compound; symmetry; functional; remark; result
KVO₃ (010); Pbcm, No. 57; ML-DFT (r2SCAN); -; surface energy 0.30 J/m2
Nb(110) (Im3̄m)/BiVO₄(110) (C2/c) stack; -; ML-r²SCAN+rVV10; this method failed a lab check; work of separation 2.64 J/m²